A fitted model's guesses for real and hypothetical materials (not simulated directly).

With ML-DFT (r2SCAN), we obtain for amorphous Fe52B35Bi13 (remark: a learned potential made the glass; the modulus is about 15% above a fully relaxed glass's) an elastic modulus (E) of 122 GPa.
Calculations on amorphous Al89Na11 oxide with ML-r²SCAN+rVV10 (remark: a learned potential made the glass) yield an elastic modulus (E) of 138 GPa.
Calculations on melt-quenched amorphous Zn0.57Si0.26Al0.17O1.34 with ML-r²SCAN+rVV10 (remark: a learned potential made the glass) yield an elastic modulus (E) of 89 GPa.
With ML-r²SCAN+rVV10, we obtain for amorphous Ti67Sr23W10 oxynitride with 56% N (remark: a learned potential made the glass) an elastic modulus (E) of 114 GPa.
With ML-r²SCAN+rVV10, we obtain for melt-quenched amorphous aluminum zirconium yttrium lanthanum oxynitride (Zr/(Al+Zr+Y+La) = 0.17, Y/(Al+Zr+Y+La) = 0.1, La/(Al+Zr+Y+La) = 0.06, N/(N+O) = 0.46) (remark: a learned potential made the glass) an elastic modulus (E) of 153 GPa.
Calculations on melt-quenched amorphous indium strontium oxynitride (Sr/(In+Sr) = 0.24, N/(N+O) = 0.56) with ML-r²SCAN+rVV10 (remark: a learned potential made the glass) yield an elastic modulus (E) of 78 GPa.
Calculations on melt-quenched amorphous In0.15Te0.47S0.38 with ML-r²SCAN+rVV10 (remark: a learned potential made the glass) yield an elastic modulus (E) of 23 GPa.
With ML-r²SCAN+rVV10, we obtain for melt-quenched amorphous Ta0.63Al0.37O2.13 (remark: a learned potential made the glass) an elastic modulus (E) of 100 GPa.
With ML-r²SCAN+rVV10, we obtain for melt-quenched amorphous Ti0.31Sb0.15S0.54 (remark: a learned potential made the glass) an elastic modulus (E) of 52 GPa.
With ML-r²SCAN+rVV10, we obtain for melt-quenched amorphous silicon zirconium oxynitride (Zr/(Si+Zr) = 0.48, N/(N+O) = 0.32) (remark: a learned potential made the glass) an elastic modulus (E) of 126 GPa.
Calculations on melt-quenched amorphous In0.4Zn0.25Ga0.24Sn0.11O1.43 with ML-r²SCAN+rVV10 (remark: a learned potential made the glass) yield an elastic modulus (E) of 108 GPa.
Calculations on amorphous Te60Ti30La10 oxide with ML-r²SCAN+rVV10 (remark: a learned potential made the glass) yield an elastic modulus (E) of 57 GPa.
With ML-r²SCAN+rVV10, we obtain for amorphous Si38Al32La30 oxynitride with 41% N (remark: a learned potential made the glass) an elastic modulus (E) of 117 GPa.
Calculations on melt-quenched amorphous Al0.55La0.28Ca0.17O1.42 with ML-r²SCAN+rVV10 (remark: a learned potential made the glass) yield an elastic modulus (E) of 95 GPa.
Calculations on a-Sc0.53Ni0.36B0.11 with ML-DFT (r2SCAN) (remark: a learned potential made the glass; the modulus is about 15% above a fully relaxed glass's) yield an elastic modulus (E) of 72 GPa.
With ML-r²SCAN+rVV10, we obtain for melt-quenched amorphous Ti0.83Sc0.17O1.92 (remark: a learned potential made the glass) an elastic modulus (E) of 127 GPa.